Rough figures, taken from calculations and perturbed at random

With approximate HSE, we obtain for a missing gallium atom complexed with aluminum incorporated on the gallium sublattice in monoclinic Ga₂O₃ (remark: the host may rearrange around Al_Ga–v_Ga(-2); Al_Ga–v_Ga can rearrange into a lower defect; the host may rearrange around v_Ga(-2); v_Ga can rearrange into a lower defect) a complex binding energy (energy cost of separating the pair) for EF = Ev + Eg/2 of -0.15 eV.
With approximate HSE, we obtain for Si on In's site next to Si on In's site in bixbyite In2O3 [Ia-3] a complex binding energy (energy cost of separating the pair) for Si_In (q = +1) + Si_In (q = +1) ⇌ (Si_In-Si_In) (q = +2) of 0.46 eV.
Calculations on tantalum incorporated on the hafnium sublattice complexed with aluminum incorporated on the hafnium sublattice in o-HfO₂ [#29] with approximate HSE (remark: some electrons of Al_Hf–Ta_Hf(-5) may be the host's own; Al_Hf–Ta_Hf(-5) may not be converged; some electrons of Ta_Hf(-4) may be the host's own) yield a complex binding energy (energy cost of separating the pair) for Al_Hf (q = -1) + Ta_Hf (q = -4) ⇌ (Al_Hf-Ta_Hf) (q = -5) of -0.49 eV.
With approximate HSE, we obtain for yttrium incorporated on the hafnium sublattice complexed with magnesium incorporated on the hafnium sublattice in Hf1 O4 Zr1 [#7] (an ordered alloy) (remark: Mg_Hf–Y_Hf(-3) can rearrange into a lower defect; Mg_Hf–Y_Hf can rearrange into a lower defect) a (-/3-) thermodynamic transition level above the valence band edge of 2.03 eV.
With approximate HSE, we obtain for Ge on Si's site next to interstitial Cu in α-quartz SiO2 [P3221] (remark: the host may rearrange around Ge_Si–Cu_i(-1)) a (+/-) thermodynamic transition level above the valence band edge of 4.05 eV.
With approximate HSE, we obtain for rhenium incorporated on the tungsten sublattice complexed with carbon incorporated on the sulfur sublattice in tungstenite (WS₂) [#194] (remark: the donor level of Re_W is probably too deep) a complex binding energy (energy cost of separating the pair) for C_S (q = -1) + Re_W (q = 0) ⇌ (C_S-Re_W) (q = -1) of 0.73 eV.
With approximate HSE, we obtain for Mg on Sc's site next to N on O's site in cubic Sc2O3 [Ia-3] a complex binding energy (energy cost of separating the pair) for Mg_Sc (q = -1) + N_O (q = +3) ⇌ (Mg_Sc-N_O) (q = +2) of 2 eV.
With approximate HSE, we obtain for the hydrogen interstitial complexed with boron incorporated on the aluminum sublattice in 2H-AlN a complex binding energy (energy cost of separating the pair) for EF = Ev + Eg/2 of 1.94 eV.
With approximate HSE, we obtain for Al on Si's site next to a vacancy of Si in 4H-SiC [P63mc] (remark: Al_Si–v_Si can rearrange into a lower defect) a (2-/3-) thermodynamic transition level above the valence band edge of 2.82 eV.
With approximate HSE, we obtain for beryllium incorporated on the gallium sublattice complexed with an arsenic-on-gallium antisite defect in zinc-blende GaAs a (0/-) thermodynamic transition level below the conduction band edge of 0.44 eV.
With approximate HSE, we obtain for the cobalt interstitial complexed with zinc on a lattice site in diamond cubic Si [#227] a (0/-) thermodynamic transition level above the valence band edge of 0.47 eV.
Calculations on silicon incorporated on the zirconium sublattice complexed with calcium incorporated on the zirconium sublattice in monoclinic ZrO₂ [#14] with approximate HSE (remark: the host may rearrange around Ca_Zr–Si_Zr(0); the host may rearrange around Ca_Zr(0)) yield a complex binding energy (energy cost of separating the pair) for neutral defects of 0.77 eV.
With approximate r²SCAN, we obtain for Geᵢ migration in ordered crystalline InGaZnO₄ (q=+4) (remark: In r2SCAN a form with the displaced host atom further from the guest, or the host further rearranged, lies up to 0.9 eV below the lowest compact form) a [0 1 0] migration barrier of 1.6 eV.
Calculations on Laᵢ migration in bixbyite Y₂O₃ (q=+3) with approximate r²SCAN yield a 3D migration energy barrier Em of 1.77 eV.
With approximate HSE, we obtain for O vacancy in rutile SnO2 [P42/mnm] a (+/0) thermodynamic transition level above the valence band edge of 2.49 eV.
Calculations on a missing oxygen atom complexed with zinc incorporated on the aluminum sublattice in alpha-Al₂O₃ with approximate HSE yield a complex binding energy (energy cost of separating the pair) for Zn_Al (q = 0) + V_O (q = +2) ⇌ (Zn_Al-V_O) (q = +2) of 1.01 eV.
With approximate HSE, we obtain for magnesium incorporated on the gallium sublattice complexed with germanium incorporated on the gallium sublattice in alpha-GaN a complex binding energy (energy cost of separating the pair) for EF = Ev + Eg/2 of 1.03 eV.
Calculations on N on O's site next to interstitial H in MgO [Fm-3m] with approximate HSE yield a complex binding energy (energy cost of separating the pair) for EF = Ev + Eg/2 of 2.57 eV.
Calculations on Ti on Hf's site in HfSiO4 [I41/amd] with approximate HSE yield a (-/2-) thermodynamic transition level above the valence band edge of 6.49 eV.
With approximate HSE, we obtain for titanium incorporated on the molybdenum sublattice complexed with chlorine incorporated on the sulfur sublattice in 2H-MoS₂ a complex binding energy (energy cost of separating the pair) for Cl_S (q = +1) + Ti_Mo (q = -2) ⇌ (Cl_S-Ti_Mo) (q = -1) of 1.29 eV.
Calculations on the oxygen interstitial complexed with bismuth on a lattice site in α-Ge with approximate HSE yield a complex binding energy (energy cost of separating the pair) for Bi_Ge (q = +1) + Oᵢ (q = 0) ⇌ (Bi_Ge-Oᵢ) (q = +1) of -0.22 eV.
With approximate HSE, we obtain for strontium incorporated on the lanthanum sublattice complexed with nitrogen incorporated on the oxygen sublattice in hexagonal La₂O₃ (remark: the host may rearrange around N_O–Sr_La(+2)) a (3+/2+) thermodynamic transition level above the valence band edge of 2.18 eV.
With approximate HSE, we obtain for Be on B's site next to a vacancy of B in BN [F-43m] (remark: Be_B–v_B(-3) may not be converged; Be_B–v_B(-4) may not be converged; Be_B–v_B can rearrange into a lower defect) a (3-/4-) thermodynamic transition level below the conduction band edge of 0.65 eV.
Calculations on a missing calcium atom complexed with a missing calcium atom in fluorite CaF₂ with approximate HSE (remark: v_Ca–v_Ca(-4) may not be converged) yield a complex binding energy (energy cost of separating the pair) for V_Ca (q = -2) + V_Ca (q = -2) ⇌ (V_Ca-V_Ca) (q = -4) of -2.1 eV.